Estimated by a model fitted to DFT

crystal, symmetry, system, theory, remark, result
gallium nitride, -, defect pair of an Y substitutional on Ga and a Ga vacancy (Y(Ga)–V(Ga)), estimated HSE06, shallow levels aren't counted, (0/+1) CTL above the VBM 0.62 eV
3C-silicon carbide, "F-43m, No. 216", defect pair of a vanadium substitutional on Si and interstitial Cu, ML-HSE06, shallow levels aren't counted, (0/+1) CTL above the VBM 1.34 eV
bulk 2H-tungsten diselenide, -, "interstitial vanadium diffusion, 1+ charge state", ML-predicted r2SCAN, -, migration barrier 1.28 eV
diamond cubic Si, Fd-3m, interstitial Cr next to interstitial Li, estimated HSE06, -, "pair binding energy (neutral defects, energy released on pairing) 0.34 eV"
fluorite calcium fluoride, -, defect pair of an Ag substitutional on Ca and interstitial Ni (Ag(Ca)–Ni(i)), estimated HSE06, -, "pair binding energy (Ag(Ca)⁻¹ + Ni(i)⁰ → (Ag(Ca)-Ni(i))⁻¹, energy released on pairing) 0.7 eV"
beta-gallium oxide, "C2/m, No. 12", defect pair of an As substitutional on O and a Mg substitutional on Ga (As(O)–Mg(Ga)), ML-estimated HSE06, -, "pair binding energy (As(O)⁺³ + Mg(Ga)⁻¹ → (As(O)-Mg(Ga))⁺², energy released on pairing) 1.58 eV"
h-boron nitride, "P63/mmc, No. 194", defect pair of a Si substitutional on B and a Sn substitutional on B (Si(B)–Sn(B)), surrogate HSE06, shallow levels aren't counted, (-2/-1) CTL above the VBM 4.53 eV
aluminum nitride, -, defect pair of a N vacancy and interstitial C (V(N)–C(i)), ML-predicted HSE06, shallow levels aren't counted, (+2/+3) CTL above the VBM 0.9 eV
baddeleyite (zirconia), -, defect pair of an In substitutional on Zr and a W substitutional on Zr (In(Zr)–W(Zr)), ML-HSE06, shallow levels aren't counted, (+1/+2) CTL above the VBM 0.25 eV
monoclinic hafnium oxide, "P21/c, No. 14", defect pair of a Ca substitutional on Hf and a Ca substitutional on Hf (Ca(Hf)–Ca(Hf)), ML-HSE06, -, "pair binding energy (Fermi level at the conduction band minimum, energy released on pairing) -0.78 eV"
hafnon (hafnium silicate), -, defect pair of a Cl substitutional on O and a Ti substitutional on Hf (Cl(O)–Ti(Hf)), ML-predicted HSE06, -, "pair binding energy (Fermi level in the middle of the gap, energy released on pairing) 0.91 eV"
HfZrO4, Pc, "Cu on Hf's site next to a vacancy of Zr, an ordered alloy", ML-HSE06, shallow levels aren't counted, (-5/-4) CTL below the CBM 3.28 eV
α-alumina, -, defect pair of a Fe substitutional on Al and a Ti substitutional on Al (Fe(Al)–Ti(Al)), surrogate HSE06, shallow levels aren't counted, (0/+1) CTL above the VBM 3.55 eV
hexagonal lanthanum oxide, "P-3m1, No. 164", defect pair of a Si substitutional on La and a Sn substitutional on La (Si(La)–Sn(La)), ML-HSE06, -, "pair binding energy (Si(La)⁻¹ + Sn(La)⁻¹ → (Si(La)-Sn(La))⁻², energy released on pairing) 0.52 eV"
rhombohedral lanthanum aluminate, "R-3c, No. 167", defect pair of a Cd substitutional on La and a Zn substitutional on La (Cd(La)–Zn(La)), estimated HSE06, -, "pair binding energy (Cd(La)⁻¹ + Zn(La)⁻³ → (Cd(La)-Zn(La))⁻⁴, energy released on pairing) -0.1 eV"
IGZO, "P2/m, No. 10", "defect pair of a Si substitutional on Ga and interstitial Cr (Si(Ga)–Cr(i)), long-range-ordered alloy", ML-HSE06, -, "pair binding energy (Si(Ga)⁺¹ + Cr(i)⁺³ → (Si(Ga)-Cr(i))⁺⁴, energy released on pairing) -0.98 eV"
anatase TiO2, I41/amd, "Y on Ti's site next to interstitial vanadium (V, which isn't a vacancy)", ML-HSE06, -, "pair binding energy (Y(Ti)⁻¹ + vanadium(i)⁺² → (Y(Ti)-vanadium(i))⁺¹, energy released on pairing) 0.29 eV"
quartz (silica), "P3221, No. 154", defect pair of a F substitutional on O and a Se substitutional on O (F(O)–Se(O)), surrogate HSE06, shallow levels aren't counted, (+1/+2) CTL above the VBM 0.56 eV
zinc telluride, -, "diffusion of Te-site S via Te vacancies, neutral charge state", ML-predicted r2SCAN, -, migration barrier 1.93 eV
bixbyite indium oxide, -, defect pair of a Be substitutional on In and interstitial Li (Be(In)–Li(i)), ML-HSE06, shallow levels aren't counted, (0/+1) CTL above the VBM 0.73 eV
cubic diamond (carbon), -, defect pair of Mg at a substitutional site and interstitial Fe (Mg(C)–Fe(i)), ML-HSE06, -, "pair binding energy (neutral defects, energy released on pairing) 5.96 eV"
beta-silicon nitride, "P63/m, No. 176", defect pair of a C substitutional on N and a C substitutional on N (C(N)–C(N)), ML-estimated HSE06, -, "pair binding energy (neutral defects, energy released on pairing) 0.83 eV"
bixbyite scandium oxide, -, "S(i) diffusion, neutral charge state", ML-predicted HSE06, -, migration barrier 1.55 eV
alpha-quartz GeO2, P3121, N on O's site next to interstitial F, ML-HSE06, shallow levels aren't counted, (-1/0) CTL above the VBM 3.62 eV
zinc selenide, -, "P(i) diffusion, 1- charge state", surrogate r2SCAN, -, migration barrier 0.8 eV
diamond-cubic Ge, Fd-3m, O on Ge's site next to Si on Ge's site, ML-estimated HSE06, shallow levels aren't counted, (0/+1) CTL above the VBM 0.22 eV
gallium arsenide, -, "interstitial vanadium diffusion, neutral charge state", ML-predicted HSE06, -, migration barrier 1.16 eV
zinc-blende ZnS, F-43m, "interstitial Li next to interstitial vanadium (V, which isn't a vacancy)", ML-predicted HSE06, -, "pair binding energy (Li(i)⁺¹ + vanadium(i)⁺² → (Li(i)-vanadium(i))⁺³, energy released on pairing) -0.69 eV"
ZrSiO4, I41/amd, "C migration by the interstitial mechanism, zircon-type, charge +4", ML-r2SCAN, -, migration barrier 1.92 eV
rutile tin dioxide, -, "Br(i) diffusion, 1- charge state", ML-estimated r2SCAN, -, migration barrier 0.34 eV
sinoite (disilicon dinitride oxide), -, defect pair of a Ti substitutional on Si and a Si vacancy (Ti(Si)–V(Si)), estimated HSE06, -, "pair binding energy (Ti(Si)⁻¹ + V(Si)⁻³ → (Ti(Si)-V(Si))⁻⁴, energy released on pairing) 0.78 eV"
zinc-blende InP, F-43m, Ga on P's site next to interstitial Mn, estimated HSE06, shallow levels aren't counted, (0/+1) CTL above the VBM 0.56 eV